Calculated results with some random noise added

BeO (P63mc), Ca migration by the vacancy mechanism, wurtzite, on Be's site, paired with a vacancy of Be, charge -2 by approximate r2SCAN => migration energy (within the (0 0 1) plane) 2.03 eV